Estimates, from a fitted model

Columns: ML-estimated Debye temperature [K]; ML-estimated formation enthalpy [eV/atom]
TiIr2Si2 = 330, -0.82
ScIn2Te3 = 180, -0.76
Na9Ni6Te2Sb3O22 = 440, -1.67
BaCo2C2 = 360, -0.11
Mn3Ni2As2O2 = 310, -0.87
LaAl0.1Ni4.9 = 370, -0.27
BaNb2Se3(PSe4)2 = 180, -0.70
BaMn2N2 = 370, -0.67
Er(FeB3)2 = 710, -0.51
Ba2CuTe0.36W0.64O6 = 350, -2.39
NaCu2As2 = 260, -0.26
YGaIr = 230, -0.83
Zr1.62Ni2Sn1.38 = 350, -0.65
Mn5HgSn4 = 270, -0.08
Ca5In4Bi5 = 160, -0.61
DyInGe = 240, -0.66
NdSc2CoRh6 = 290, -0.64
V2Si [P-62m, hexagonal] = 580, -0.54
Fe1.81Rh0.19 = 410, -0.03
Y3BHClO6 = 430, -3.24
LaAl8As4 = 330, -0.43
Ta4Pd3S16 = 240, -0.78
Sr2Cd2Co(SeO)2 = 210, -1.63
ScGeTe3 = 190, -0.75